Surrogate-model predictions

ML-estimated HSE06 gives the As_C-Mg_Si complex in 4H-SiC a pair binding energy at total charge 0 of 0.9 eV.

estimated HSE06 gives the C_O-Cu_i pair in α-Al2O3 a defect-pair binding energy for C_O(-1) + Cu_i(+1) → C_O–Cu_i(0) of 1.69 eV.

surrogate HSE06 predicts that a nearest-neighbor pair of a manganese atom at an interstitial site and a V_Hf vacancy in monoclinic HfO2 (P21/c) (remark: shallow levels aren't counted) has a -2/-3 ionization level above the VBM of 4 eV.

estimated HSE06 predicts that interstitial N in the 0 charge state in Si (Fd-3m) (diamond-cubic) has a migration barrier of 1.14 eV.

ML-estimated HSE06 predicts that Ti on Ga's site next to interstitial Cu in wurtzite GaN has a binding energy (positive if they attract) (Ti_Ga(0) + Cu_i(+1) → Ti_Ga–Cu_i(+1)) of 0.49 eV.